Predictions of a model fitted to DFT for real and hypothetical materials

In0.4375Ga0.5625As0.1875P0.8125/In0.1875Al0.8125As0.4375Sb0.5625 on In0.375Al0.625As(001); ML-HSE06 + SOC (remark: this method failed a lab check); VBM of In0.4375Ga0.5625As0.1875P0.8125 relative to In0.1875Al0.8125As0.4375Sb0.5625: -0.49 eV
interface between crystalline Mo3AlN4 and amorphous HfO2; ML-r²SCAN (remark: a learned potential made the glass; this method failed a lab check); effective workfunction Φ_eff: 3.79 eV
amorphous Si68Al26B6 oxynitride with 66% N; ML-r2SCAN+rVV10 (remark: a learned potential made the glass); energy of formation from the elements: -1.69 eV/atom
interface between Mo3Au and amorphous Al2O3; ML-r²SCAN (remark: a learned potential made the glass; this method failed a lab check); effective workfunction Φ_eff: 4.30 eV
Te36Se30Ge23Si11 glass; ML-r2SCAN+D3 (remark: a learned potential made the glass); form. energy: -0.09 eV/atom
MgGaON in Pca21, C on N's site; ML-r2SCAN with HSE06 band edges (remark: further charges may be stable); acceptor ionization energy (0/−): 2.06 eV
monolayer MoSSe (S side down) on Al(100); ML-r2SCAN+rVV10 with HSE06 band edges (remark: this method failed a lab check); Schottky barrier height for electrons: 0.39 eV
CaMnOSe in Pnma, no. 62; ML-HSE; electronic dielectric constant: 4.58
Hf31Ni7Ag7Sn in P4/mmm, no. 123; ML-r²SCAN; estimated bandgap: 0.00 eV
Na7Be2As2P3O18 in Cmcm, no. 63; ML-r²SCAN; orientation-averaged linear expansion coefficient α(300 K): 16.6 10⁻⁶/K
film of MgCu2 (111) (Fd-3m) on Bi2Te3 (0001) (R-3m); ML-r2SCAN+rVV10 with HSE06 band edges (remark: this method failed a lab check); Schottky barrier height for electrons: -0.77 eV
NiCoPtIr in R3m, no. 160; ML-HSE; estimated bandgap: 0.00 eV
Zn2TaN3 in Cmc2_1, no. 36; ML-HSE06 with spin-orbit coupling where it matters, over all directions; average electron effective mass: 0.68 m_0
BaSc2MnFe2Si4C in Cm; ML-r²SCAN; estimated bandgap: 0.00 eV
ZrSnMo7W24 in Fm-3m, no. 225; ML-r²SCAN; room-temperature resistivity: 10.0 μΩ·cm
La3SiO2N3 in Fmm2, no. 42; ML-r²SCAN; effective mass of holes: 1.10 m_0